Estimates, from a fitted model

Columns: ML-estimated band gap [eV]; ML-estimated formation enthalpy [eV per atom]; ML-estimated coefficient of thermal conductivity [W/(cm K)]; ML-estimated Debye temperature [kelvins]; ML-estimated melting temperature [kelvin]
EuRbSiS4 (P2_1, #4) is 1.76 -1.56 0.0125 210 1212
PbAg6O5 (I4mm) is 1.07 -0.35 0.0094 181 984
CsSn2I5 is 2.41 -0.82 0.00368 108 645
InGaZnSe4 is 2.18 -0.76 0.0251 234 1316
Ga0.68In0.32As0.5P0.5 is 1.68 -0.43 0.072 332 1292
AgLu0.95Yb0.05O2 is 3.75 -2.49 0.0470 267 2007
Si0.75Ru2.25Bi3O10.5 is 1.04 -1.51 0.0194 328 1326
NaSrP is 1.70 -0.97 0.0247 332 1452
ZrK2TeO6 is 3.66 -2.36 0.064 595 1942
NaTb2AgS4 is 2.33 -1.79 0.0138 257 1519
FeBa6As5 is 0.38 -1.14 0.0091 189 1526
Er0.6Pr0.4V2BiO8 is 2.64 -2.54 0.0184 341 1476
Ag2Hf3HgO12Ti2 is 2.86 -2.68 0.0145 330 1585
Pb0.6Sr0.4S is 1.82 -1.28 0.0111 221 1433
Ca2MgGe2O7 is 5.49 -2.73 0.0235 375 1631
GdPbO3 is 2.05 -2.46 0.0184 309 1713
Yb0.95Lu0.05O is 0.23 -3.23 0.0271 358 2449
CaPdTeSe6 is 0.91 -0.55 0.0141 187 854
KRbZnSe2 is 3.15 -1.24 0.0101 185 1122
Rb0.02Li0.98F is 12.64 -3.21 0.086 667 1066
Hg0.85Fe0.15Te is 0.39 -0.18 0.0069 134 851
In2Ti6Se3O12 is 1.16 -2.58 0.0247 396 1523
Ga5Cd4KS12 is 2.94 -0.93 0.0167 244 1238
CuBiSO0.41Te0.59 is 0.49 -0.46 0.0062 209 1070